ML-DFT-r2SCAN predicts that WAl2Pt2 [C2/m] has an elastic constant (C66) of 105 GPa.